Values estimated by a neural network for known or invented materials (not simulated directly)

With ML-r²SCAN+rVV10, we obtain for tetragonal AlGaZnS4 in I-4 an isotope-pure κph at T = 300 K, averaged over directions (BTE, r2SCAN) of 14.3 W m⁻¹ K⁻¹.

Calculations on trigonal RhCuSrS3 in P-31m (at 300 K) with ML-r²SCAN yield a phonon thermal conductivity of the isotopically pure crystal of 3.5 W m⁻¹ K⁻¹.